# A fitted model's guesses for materials that may not exist (not simulated directly)

When monolayer WSSe (Se side down) on RuAl(110) is calculated with ML-r²SCAN+rVV10, the rigid work of separation is 1.1 J m⁻².